Estimates from a network trained on simulations (not calculations).

At the ML-RPBE level, the (001) surface of Au2Tl (space group Cmcm) shows a RPBE-calculated adsorption energy E$_{ads}$ for OOH of 4.19 eV.